Surrogate-model predictions

Compound & Functional & Remark & Work of separation [J/m²] \\
\hline
cubic Mg2Sn (110) with an orthorhombic Ta3S2 (010) overlayer & estimated r2SCAN+rVV10 & this method failed a lab check: work of separation & 0.55 \\
trigonal CaMg2As2 (10-11) with a rhombohedral B (11-20) overlayer & estimated r2SCAN+rVV10 & - & 1.34 \\
tetragonal TaO2 (110) with an orthorhombic YSi (001) overlayer & estimated r2SCAN+rVV10 & - & 1.86 \\
cubic ZnSe (111)B with a TiSi2-type RuAl2 (001) overlayer & estimated r2SCAN+rVV10 & - & 1.08 \\